Surrogate-model predictions

HfO2 [Pca21], W_Hf-O_i pair; estimated HSE06; energy lowering upon pairing, W_Hf(0) + O_i(-2) → W_Hf–O_i(-2) 0.17 eV
wurtzite GaN, As occupying one N site as a nearest neighbour of an interstitial Co atom; ML-estimated HSE06; binding energy (positive if they attract) (between neutral defects) 0.22 eV
hafnon, HfSiO4, B on Hf's site next to Hf on Si's site; ML-predicted HSE06; complex binding energy with E_F at the conduction band's bottom 0.83 eV
monoclinic ZrO2 [P21/c], Ni at a site normally held by Zr as a nearest neighbour of Ga at a site normally held by Zr; estimated HSE06; energy lowering upon pairing, Ga_Zr(-1) + Ni_Zr(-3) → Ga_Zr–Ni_Zr(-4) -0.13 eV
4H-SiC [P63mc], Sc_Si substitutional defect with H at an interstitial site as its nearest neighbour; ML-estimated HSE06; binding energy of the pair in charge state -2 -0.02 eV
zinc-blende GaAs, substitutional B on the Ga sublattice paired with F substituting for As; ML-HSE06; binding energy of the complex formed via B_Ga(0) + F_As(+2) → B_Ga–F_As(+2) 0.35 eV
sapphire (Al2O3), interstitial Fe and the La-on-Al substitution side by side; ML-HSE06; binding energy (positive if they attract) (La_Al(0) + Fe_i(+3) → La_Al–Fe_i(+3)) 0.48 eV
β-Si3N4, substitutional Na on the Si sublattice beside a Br_N substitution; estimated HSE06; charge-conserving binding energy for Br_N(+1) + Na_Si(-3) → Br_N–Na_Si(-2) 3.05 eV
bixbyite Sc2O3, complex of C substituting for O and interstitial N; ML-predicted HSE06; binding energy (attraction positive) for C_O(0) + N_i(-1) → C_O–N_i(-1) 2.43 eV
HfZrO4 [Pc], Y_Zr-V_Zr pair, an ordered alloy; ML-estimated HSE06; complex binding energy for total charge -1 0.38 eV
ZB InP, O_i defect with one B atom in place of a host In atom as its nearest neighbour; estimated HSE06; binding energy (positive if they attract) (B_In(0) + O_i(0) → B_In–O_i(0)) 0.45 eV
quartz (SiO2) [P3221], Li_i interstitial beside a Be_i interstitial; ML-HSE06; association energy for Be_i(0) + Li_i(-1) → Be_i–Li_i(-1) 0.57 eV
c-Si, Cu atom occupying a Si site paired with interstitial Si; ML-predicted HSE06; stabilization energy of the pair in Cu_Si(-1) + Si_i(+1) → Cu_Si–Si_i(0) 3.7 eV
bixbyite In2O3, Si on In's site next to interstitial Li; surrogate HSE06; complex binding energy, Si_In(+1) + Li_i(+1) → Si_In–Li_i(+2) 0.1 eV
cassiterite (SnO2), interstitial F with Zn on the Sn sublattice as its nearest neighbour; ML-estimated HSE06; Fermi-level-dependent binding energy at mid-gap 0.38 eV
β-Ga2O3, N_O-Y_Ga complex; surrogate HSE06; binding energy (positive if they attract) (N_O(-1) + Y_Ga(0) → N_O–Y_Ga(-1)) -0.36 eV